| crystal | symmetry | theory | states at Fermi level with spin-orbit coupling [per eV per atom] |
|---|---|---|---|
| Y5FeRh4 | P4/mmm | ML-r2SCAN meta-GGA | 0.472 |